Estimates for ideal, clean interfaces

| Formula | Theory | Remark | Work of separation [J/m²] |
|---|---|---|---|
| film of TaN(11-20) [P-6m2] on BaI₂(001) [Pnma] | surrogate r2SCAN+rVV10 | this method failed a lab check: work of separation | 0.94 |
| P63/mmc Hf(0001) on Fm-3m NiSi2(111) | surrogate r2SCAN+rVV10 | - | 3.7 |
| film of TaON(100) [P2₁/c] on AlN(11-20) [P6₃mc] | surrogate r2SCAN+rVV10 | - | 3.34 |
| Fm-3m KF(100) on P21/m ZrS3(001) | surrogate r2SCAN+rVV10 | - | 0.22 |
| La(111)–Al-terminated V₂AlC(0001) interface | surrogate r2SCAN+rVV10 | this method has passed no lab check, and failed one on pairs that react | 2.36 |
| Pnma SrZnO2(001) on Pnma LaYO3(110) | surrogate r2SCAN+rVV10 | - | 1.47 |
| Pnma MoGe2(100) on Pm-3m Ni3Si(100) | surrogate r2SCAN+rVV10 | - | 4.13 |
| film of MgS(100) [Fm-3m] on ScN(100) [Fm-3m] | surrogate r2SCAN+rVV10 | - | 0.51 |
| film of BaO₂(001) [I4/mmm] on BeO(10-10) [P6₃mc] | surrogate r2SCAN+rVV10 | - | 0.51 |
| P63/mmc Co(10-10) on P63mc AlN(11-20) | surrogate r2SCAN+rVV10 | this method failed a lab check: work of separation | 2.16 |
| film of PdCoO₂(01-12) [R-3m] on ThSe(100) [Fm-3m] | surrogate r2SCAN+rVV10 | - | 2.83 |
| film of Cr(110) [Im-3m] on Ti₃AlN(110) [Pm-3m] | surrogate r2SCAN+rVV10 | - | 3.73 |
| film of TaSb₂(001) [C2/m] on GaAs(100) [F-43m] | surrogate r2SCAN+rVV10 | this method failed a lab check: work of separation | 2 |
| P-6m2 NbN(10-11) on R-3m PdCoO2(01-12) | surrogate r2SCAN+rVV10 | - | 3.52 |
| film of FePt(101) [P4/mmm] on LaMg₃(111) [Fm-3m] | surrogate r2SCAN+rVV10 | - | 3.1 |
| film of MoO₂(101) [P4₂/mnm] on HfMo₂(110) [Fd-3m] | surrogate r2SCAN+rVV10 | - | 4.1 |
| film of Pt₂Si(101) [I4/mmm] on CaCd₂Sb₂(0001) [P-3m1] | surrogate r2SCAN+rVV10 | this method failed a lab check: work of separation | 1.51 |
| film of ZrC(100) [Fm-3m] on Ta₂Se₃(10-1) [P2₁/m] | surrogate r2SCAN+rVV10 | - | 0.96 |
| film of ScSe(100) [Fm-3m] on CoSi(100) [P2₁3] | surrogate r2SCAN+rVV10 | - | 1.92 |
| film of La₂BiO₂(103) [I4/mmm] on CaGa₂As₂(11-20) [R-3m] | surrogate r2SCAN+rVV10 | this method failed a lab check: work of separation | 0.99 |
| film of ZrGeTe₄(010) [Cmc2₁] on K₃Bi(0001) [P6₃/mmc] | surrogate r2SCAN+rVV10 | - | 0.53 |
| film of PbTi₃O₇(100) [P2₁/m] on Ar(100) [Fm-3m] | surrogate r2SCAN+rVV10 | - | 0.23 |
| film of SrMg(100) [Pm-3m] on Y₆WO₁₂(11-20) [R-3] | surrogate r2SCAN+rVV10 | this method failed a lab check: work of separation | 1.46 |
| film of SiGe(110) [F-43m] on Bi₂SiO₅(110) [Cmc2₁] | surrogate r2SCAN+rVV10 | - | 1.48 |
| Zr(0001)–Sn-terminated Ti₂SnC(0001) interface | surrogate r2SCAN+rVV10 | this method has passed no lab check, and failed one on pairs that react | 3.42 |
| TiN(001)–TaN-terminated ε-TaN-structured TaN(11−21) interface | surrogate r2SCAN+rVV10 | this method has passed no lab check, and failed one on pairs that react | 2.49 |
| Cu(111)–zinc blende-structured SiC(110) interface | surrogate r2SCAN+rVV10 | this method failed its lab check | 2.83 |
| film of ZnO(10-10) [P6₃mc] on Cs₂GeF₆(111) [Fm-3m] | surrogate r2SCAN+rVV10 | - | 0.54 |
| film of Mo₂B(001) [I4/mcm] on ScSe(100) [Fm-3m] | surrogate r2SCAN+rVV10 | - | 2.2 |
| film of HfIr₃(111) [Pm-3m] on VN(100) [Fm-3m] | surrogate r2SCAN+rVV10 | - | 3.01 |
| Cmcm CrB(021) on Pbcn FeAl3Si2(100) | surrogate r2SCAN+rVV10 | - | 4.44 |
| Bi(0001)–N-terminated Ti₃AlN(001) interface | surrogate r2SCAN+rVV10 | this method has passed no lab check, and failed one on pairs that react | 1.45 |